Estimates only: a machine-learned model predicted what each named method would give, and no value below is a calculation or measurement. Some random noise has been added.

Based on surrogate HSE06, the pairing energy for neutral pair from neutral constituents (isolated defects minus complex) for Au on Si's site next to Ru on Ge's site in zinc-blende SiGe (F-43m, an ordered alloy) is estimated at 0.4 eV.
For the complex formed when an interstitial Mn atom joins a vacancy whose nearest neighbours include one Sn in diamond cubic Si (Fd-3m), the capture energy (drop in energy on adding one neutral interstitial to the neutral cluster) at the surrogate HSE06 level of theory is about 2.6 eV.
Surrogate HSE06 | a dopant-vacancy complex of composition P3V in diamond cubic Si (Fd-3m) after capturing interstitial Al | trapping energy (energy released when the neutral cluster binds one more neutral interstitial) | 5.1 eV
The entry for the Pd interstitial attached to a vacancy whose nearest neighbours include one In in germanium (remark: all defects neutral) records the surrogate HSE06 incremental interstitial binding energy as about 2.7 eV.
In surrogate HSE06, the trapping energy (energy released when the neutral cluster binds one more neutral interstitial) associated with an extra Cl atom between lattice sites trapped by the dopant-decorated vacancy Se4V in Si is 1.7 eV.
The binding energy (positive if they attract) (between neutral defects) obtained with surrogate HSE06 for a nearest-neighbor Bi_{Si}–Bi_{Si} pair in zinc-blende SiGe (ordered alloy structure) is 0.0 eV.
